Surrogate-model predictions

crystal  theory  remark  result
Ce(001) bonded to LiGaO₂(100)  ML-predicted r2SCAN+rVV10  this method failed a lab check: a work of adhesion's change between two substrates  separation work 2.4 J/m2
cubic RuSi(110)/cubic CsPbF₃(110) interface  ML-predicted r2SCAN+rVV10  -  ideal work of separation (W_sep) 0.91 J/m2
bcc Na(111)/cubic ScAl₃(110) interface  ML-predicted r2SCAN+rVV10  -  ideal work of separation (W_sep) 0.92 J/m2
trigonal HfS₂(0001)/orthorhombic Ag₂GeS₃(100) interface  ML-predicted r2SCAN+rVV10  -  ideal work of separation (W_sep) 0.26 J/m2
Al3Sc(111) on CaWO4(001) (scheelite structure)  ML-predicted r2SCAN+rVV10  this method failed a lab check: a work of adhesion's change between two substrates  separation work 0.74 J/m2
orthorhombic YGe(111)/orthorhombic NbB(010) interface  ML-predicted r2SCAN+rVV10  -  ideal work of separation (W_sep) 3.12 J/m2
cubic DyH₂(111)/β′-TaRu(101) interface  ML-predicted r2SCAN+rVV10  -  ideal work of separation (W_sep) 2.7 J/m2
Pnnm CuSe2(001) on Pnma MoGe2(001)  ML-predicted r2SCAN+rVV10  -  ideal work of separation (W_sep) 2.4 J/m2
tetragonal BaCu₂O₂(001)/perovskite CaSnO₃(010) interface  ML-predicted r2SCAN+rVV10  -  ideal work of separation (W_sep) 2.57 J/m2
P4/mbm Ta3B2(100) on Fm-3m Ni(100)  ML-predicted r2SCAN+rVV10  -  ideal work of separation (W_sep) 4.81 J/m2
rutile RuO₂(110)/SiC(110) [F4̄3m] interface  ML-predicted r2SCAN+rVV10  this method failed a lab check: work of separation  ideal work of separation (W_sep) 3.4 J/m2
P63/mmc Ti3Al(10-10) on Pm-3m LaPd3(100)  ML-predicted r2SCAN+rVV10  -  ideal work of separation (W_sep) 4.34 J/m2